Values estimated by a neural network for real and hypothetical materials:

Y8SbAs3Te4 (Cmmm) was studied in ML-r2SCAN+rVV10, where its incompressibility equals 72 GPa. Within ML-DFT-r2SCAN, orthorhombic U<sub>2</sub>Tl<sub>7</sub>KO<sub>10</sub> (Pnnm) is found to have an incompressibility of 30.8 GPa. monoclinic Nb<sub>2</sub>BaSr<sub>2</sub>O<sub>8</sub> (C2/c) was studied in ML-DFT-r2SCAN, where its incompressibility equals 70 GPa. rhombohedral CrAsO<sub>3</sub> (R-3) was studied in ML-r2SCAN+rVV10, where its incompressibility equals 59 GPa.